Surrogate-model predictions

{"formula": "cubic Y2O3", "sg": "Ia-3", "case": "Be on Y's site next to Ti on Y's site", "xc": "ML-HSE06", "remark": "shallow levels aren't counted", "0/-1 level relative to the VBM [eV]": 4.11}
{"formula": "SiC", "sg": "F-43m", "case": "Sr_C–V_C pair [-4], 3C", "xc": "estimated r2SCAN", "diffusion barrier [eV]": 4.81}
{"formula": "hafnon, HfSiO4", "case": "Be on Si's site next to Te on O's site", "xc": "estimated HSE06", "pair binding energy (Be_Si(0) + Te_O(+4) → Be_Si–Te_O(+4)) [eV]": 5.77}
{"formula": "diamond", "case": "1NN complex of the Ni_i defect with an extra F atom between lattice sites", "xc": "ML-estimated HSE06", "complex binding energy with E_F at the valence band's top [eV]": 1.71}